# Neural-network predictions for possibly hypothetical materials

Zr83Nb9Ni5P3 metallic glass
functional: ML-r²SCAN
remark: a learned potential made the glass
density: 6.71 g/cm³

a-Ti35Te45S20
functional: ML-r2SCAN+rVV10
remark: a learned potential made the glass
density: 4.83 g/cm³

a-Ga13Ge37Te50
functional: ML-r2SCAN+rVV10
remark: a learned potential made the glass
density: 5.42 g/cm³

amorphous 40.8Al2O3·29.6HfO2·29.6SiO2
functional: ML-r2SCAN+rVV10
remark: a learned potential made the glass
density: 4.53 g/cm³

a-W13Si16B71
functional: ML-r²SCAN
remark: a learned potential made the glass
density: 6.96 g/cm³

amorphous 73.4SiO2·13.9P2O5·12.7Al2O3
functional: ML-r2SCAN+rVV10
remark: a learned potential made the glass
density: 2.31 g/cm³

Zr84Ge3Sb13 metallic glass
functional: ML-r2SCAN+rVV10
remark: a learned potential made the glass
density: 6.59 g/cm³

amorphous 43.3Ta2O5·42.5TiO2·14.2Bi2O3
functional: ML-r2SCAN+rVV10
remark: a learned potential made the glass
density: 7.12 g/cm³

amorphous Ge22Zr6Se41S31
functional: ML-r2SCAN+rVV10
remark: a learned potential made the glass
density: 3.59 g/cm³

Co62Ti9Si9P20 metallic glass
functional: ML-r²SCAN
remark: a learned potential made the glass
density: 7.26 g/cm³

amorphous Fe84Y13Ge3
functional: ML-r²SCAN
remark: a learned potential made the glass
density: 6.93 g/cm³

Ni81Zr12P7 metallic glass
functional: ML-r²SCAN
remark: a learned potential made the glass
density: 8.46 g/cm³

amorphous 65.8HfO2·20.8Y2O3·13.4Al2O3
functional: ML-r2SCAN+rVV10
remark: a learned potential made the glass
density: 7.15 g/cm³

a-Al0.66B0.34O0.475N0.683
functional: ML-r2SCAN+rVV10
remark: a learned potential made the glass
density: 2.83 g/cm³

amorphous 65.9ZrO2·15.6P2O5·18.5WO3
functional: ML-r2SCAN+rVV10
remark: a learned potential made the glass
density: 4.68 g/cm³

Ni48Co36Ti16 metallic glass
functional: ML-r²SCAN
remark: a learned potential made the glass
density: 8.21 g/cm³

amorphous Co63Ge37 oxynitride with 30% N
functional: ML-r2SCAN+rVV10
remark: a learned potential made the glass
density: 5.09 g/cm³

a-In26Si24Se50
functional: ML-r2SCAN+rVV10
remark: a learned potential made the glass
density: 4.52 g/cm³

Fe42Co34Mo8B16 metallic glass
functional: ML-r²SCAN
remark: a learned potential made the glass
density: 8.10 g/cm³

amorphous 60.4TeO2·25.8Nb2O5·13.8SiO2
functional: ML-r2SCAN+rVV10
remark: a learned potential made the glass
density: 4.73 g/cm³

amorphous Se67Zr4Te29
functional: ML-r2SCAN+rVV10
remark: a learned potential made the glass
density: 4.82 g/cm³

amorphous Ca59Hf33Fe8
functional: ML-r²SCAN
remark: a learned potential made the glass
density: 4.26 g/cm³

a-AlLaHfON (16.9 at.% Al, 12.9 at.% La, 9.4 at.% Hf, 55.3 at.% O and 5.5 at.% N)
functional: ML-r2SCAN+rVV10
remark: a learned potential made the glass
density: 5.98 g/cm³

Co82Si7B11 metallic glass
functional: ML-r²SCAN
remark: a learned potential made the glass
density: 8.30 g/cm³